{"compound": "monoclinic Y6Al3B12Ir4", "space_group": "No. 12", "method": "ML-DFT-r2SCAN", "shear elastic modulus [GPa]": 113}
{"compound": "melt-quenched amorphous (HfO2)0.374(ZrO2)0.351(Nb2O5)0.17(SiO2)0.105", "method": "ML-r2SCAN+rVV10", "remark": "a learned potential made the glass", "density (d) [g/cc]": 6.1}
{"compound": "cubic copper tantalum sulfide", "space_group": "No. 215", "system": "(100) face, from the bulk band edges", "method": "ML-DFT-r2SCAN", "ionisation energy [eV]": 4.7}
{"compound": "C10H9Cl3O2", "space_group": "P-1", "method": "ML-r2SCAN+rVV10", "effective hole mass [m₀]": 8}
{"compound": "triclinic K3BaYZrSb4", "space_group": "No. 1", "method": "ML-DFT-HSE06", "predicted energy band gap [eV]": 1.3}
{"compound": "SrSnO3/Ba0.5Ca0.5Zr0.25Hf0.75O3, (001) orientation, at the in-plane lattice constant of SrZr0.75Sn0.25O3", "method": "an ML model of a dielectric-dependent hybrid + spin-orbit coupling", "remark": "this method failed a lab check", "valence band offset E_v(SrSnO3) − E_v(Ba0.5Ca0.5Zr0.25Hf0.75O3) [eV]": -0.1}
{"compound": "monoclinic CaThSi2", "space_group": "No. 15", "method": "ML-DFT-r2SCAN", "shear elastic modulus [GPa]": 45}
{"compound": "monoclinic Y3AgSe2", "space_group": "No. 15", "system": "(10-1) face", "method": "ML-DFT-r2SCAN", "vacuum work function [eV]": 3.1}
{"compound": "cubic GdSc3O6", "space_group": "No. 206", "method": "ML-DFT-r2SCAN", "CBM effective mass [m₀]": 1.1}
{"compound": "melt-quenched amorphous (In2O3)0.393(Ga2O3)0.246(ZnO)0.361", "method": "ML-r2SCAN+rVV10", "remark": "a learned potential made the glass", "formation energy relative to the pure elements [eV per atom]": -1.8}
{"compound": "orthorhombic Al2Te3O12", "space_group": "No. 60", "system": "paired Al-on-Te and Te-on-Al antisites, charge: 0", "method": "ML-DFT-r2SCAN", "formation energy of a pair of neighbouring anti-site defects [eV]": 2.5}
{"compound": "orthorhombic SrTi4O9", "space_group": "No. 59", "method": "ML-DFT-HSE06", "predicted energy band gap [eV]": 4.5}
{"compound": "orthorhombic La4Lu4Te3S9", "space_group": "No. 70", "system": "Si(Te), defect formation energy minimized over growth conditions", "method": "ML-r2SCAN+rVV10 with HSE06 band edges", "remark": "further charges may be stable", "formation energy with the Fermi level at midgap [eV]": 2.7}
{"compound": "Ba0.5Pb0.5SnO3/KNbO3, (001) orientation, at the in-plane lattice constant of PbSnO3", "method": "an ML model of a dielectric-dependent hybrid + spin-orbit coupling", "remark": "this method failed a lab check", "valence band offset E_v(Ba0.5Pb0.5SnO3) − E_v(KNbO3) [eV]": -0.2}
{"compound": "melt-quenched amorphous Nb27Ge17Se32S24 (at.%)", "method": "ML-r2SCAN with HSE06's shift", "remark": "a learned potential made the glass; this method failed a lab check", "predicted Tauc optical gap [eV]": 1.7}
{"compound": "tetragonal Mg2TiVN4", "space_group": "No. 119", "method": "ML-DFT-r2SCAN", "E_form [eV per atom]": -1.3}
{"compound": "orthorhombic La3BiSe6", "space_group": "No. 58", "method": "ML-DFT-r2SCAN", "CBM effective mass [m₀]": 0.7}
{"compound": "Au3In on AlN(000-1)", "method": "ML-DFT-r2SCAN", "specific interface energy γ_i [J/m²]": 1.5}
{"compound": "δ-Ni2Si(100) on orthorhombic ScAlO3(100)", "method": "ML-r2SCAN+rVV10 with HSE06 band edges", "remark": "this method failed a lab check", "Schottky barrier Φ_n [eV]": 2.5}
{"compound": "melt-quenched amorphous Si5B42N53 (at.%, 2.515 g/cm3)", "method": "ML-r2SCAN+rVV10", "remark": "a learned potential made the glass", "formation energy relative to the pure elements [eV per atom]": -1.0}
{"compound": "amorphous As11S82Te7", "method": "ML-r2SCAN+rVV10", "remark": "a learned potential made the glass", "formation energy relative to the pure elements [eV per atom]": 0.1}
{"compound": "rhombohedral Al7InGaW2", "space_group": "No. 160", "method": "ML-DFT-r2SCAN", "E_form [eV per atom]": 0.0}
{"compound": "tetragonal LiAlGe2P4", "space_group": "No. 82", "method": "ML-r2SCAN+rVV10", "direction-averaged coefficient of linear thermal expansion (CLTE) at 300 K [ppm/°C]": 5}
{"compound": "Sr2ZnBiP", "space_group": "P21/m", "system": "Li on Zn's site, in the growth that favours it most", "method": "ML-r2SCAN+rVV10 with HSE06 band edges", "remark": "further charges may be stable", "formation energy with the Fermi level at midgap [eV]": 0.4}
{"compound": "AlTe", "space_group": "P63/mmc", "system": "at 300 K", "method": "ML-r2SCAN+rVV10", "isotopically pure κ_ph [W/m-K]": 19}
{"compound": "amorphous Zn44In35Al21 oxide", "method": "ML-DFT-r2SCAN", "remark": "a learned potential made the glass", "dielectric constant κ (static)": 13}
{"compound": "largely disordered AuMg/a-Al2O3", "method": "ML-DFT-r2SCAN", "remark": "a learned potential made the glass", "work of adhesion W_ad for rigid separation [J/m²]": 2.2}
{"compound": "monoclinic Cu2(SbO4)F", "space_group": "No. 11", "system": "(100) face, from the bulk band edges", "method": "ML-DFT-r2SCAN", "ionisation energy [eV]": 7.0}
{"compound": "SrCd5Br12", "space_group": "C2/m", "method": "ML-r2SCAN+rVV10", "effective hole mass [m₀]": 2.7}
{"compound": "tetragonal LaY9Sc2", "space_group": "No. 123", "method": "ML-DFT-r2SCAN", "shear elastic modulus [GPa]": 24}
{"compound": "triclinic C10H8Cl2Cu2Co2", "space_group": "No. 2", "method": "ML-r2SCAN+rVV10", "E_form [eV per atom]": 0.0}
{"compound": "hexagonal Au5Ge3", "space_group": "No. 193", "system": "gold vacancy diffusion, path: the easiest", "method": "ML-r2SCAN on a learned potential's paths", "migration energy [eV]": 0.3}